Machine-learning estimates, not calculations

cubic LaPb3(111)/rhombohedral RbSmO2(0001) | ML-predicted r²SCAN+rVV10 (remark: this method failed a lab check: work of separation) | W_sep: 0.45 J/m²
cubic FeRh(110)/monoclinic As2Se3(010) | ML-predicted r²SCAN+rVV10 (remark: this method failed a lab check: work of separation) | W_sep: 1.92 J/m²
I41/amd TbAsO4(100) on P21/m V2O5(001) | ML-predicted r²SCAN+rVV10 | W_sep: 0.58 J/m²
fcc Rh(111)/hexagonal BaAgP(0001) | ML-predicted r²SCAN+rVV10 (remark: this method failed a lab check: work of separation) | W_sep: 1.09 J/m²
Fm-3m HoTe(100) on I4/mmm Y2BiO2(001) | ML-predicted r²SCAN+rVV10 | W_sep: 1.41 J/m²
tetragonal Sn(100)/L12 ThRh3(111) | ML-predicted r²SCAN+rVV10 | W_sep: 3.08 J/m²
P-62m Pd2Ge(10-10) on P63/mmc InSe(0001) | ML-predicted r²SCAN+rVV10 (remark: this method failed a lab check: work of separation) | W_sep: 0.78 J/m²
trigonal Er2O2Se(0001)/trigonal Ho2O2Se(01-11) | ML-predicted r²SCAN+rVV10 | W_sep: 1 J/m²
chalcopyrite AgGaTe2(110)/monoclinic As2Te3(201) | ML-predicted r²SCAN+rVV10 | W_sep: 0.23 J/m²
orthorhombic Ru5Si3(100)/hexagonal Ru(10-11) | ML-predicted r²SCAN+rVV10 | W_sep: 5.2 J/m²
orthorhombic RuB2(110)/orthorhombic Sr2Nb2O7(010) | ML-predicted r²SCAN+rVV10 (remark: this method failed a lab check: work of separation) | W_sep: 1.28 J/m²
Ni(111) deposited on rock salt-structured VC(001) | ML-predicted r²SCAN+rVV10 (remark: this method has passed no lab check, and failed one on pairs that react) | W_sep: 3.45 J/m²